These calculated values have been blurred a little, so none is exact

At the approximate HSE06 level, Ba on Hf's site next to Sn on Hf's site in monoclinic HfO2 (P21/c) (remark: some electrons of Ba_Hf–Sn_Hf(-4) may be the host's own; the host may rearrange around Ba_Hf–Sn_Hf(-4)) shows a (-2/-4) charge transition level above the VBM of 4.4 eV.
At the approximate HSE06 level, carbon on the oxygen site paired with carbon on the aluminum site in alpha-aluminium oxide (No. 167) (remark: a level of C_Al–C_O may be missing) shows a (-1/-3) charge transition level above the VBM of 6.49 eV.
According to approximate HSE06, iron on the gallium site in monoclinic gallia has a (+1/0) charge transition level above the VBM of 0.48 eV.
At the approximate HSE06 level, interstitial O in monoclinic ZrO2 (P21/c) shows a (0/-2) charge transition level above the VBM of 2.36 eV.
At the approximate HSE06 level, interstitial N in diamond cubic Si (Fd-3m) shows a (0/-1) charge transition level above the VBM of 1.31 eV.
At the approximate HSE06 level, a vacancy on the calcium sublattice in calcium fluoride (No. 225) (remark: the host may rearrange around v_Ca(0)) shows a (0/-1) charge transition level above the VBM of 1.66 eV.
At the approximate HSE06 level, a vacancy on the phosphorus sublattice in gallium(III) phosphide (remark: v_P can rearrange into a lower defect) shows a (+1/-1) charge transition level above the VBM of 1.18 eV.
At the approximate HSE06 level, a vacancy on the zinc sublattice paired with silicon on the gallium site in IGZO (No. 10) (an ordered alloy) (remark: the host may rearrange around Si_Ga–v_Zn(+2); a lower state of Si_Ga–v_Zn(+2) may be missing) shows a (+2/-1) charge transition level above the VBM of 1.08 eV.